Surrogate-model predictions for known or invented materials (not simulated directly).

Crystal  Space group  System  Functional  Valence band maximum below the vacuum level [eV]
KBeCrS3 (010) surface  Cmcm  from the bulk band edges  ML-HSE06  3.21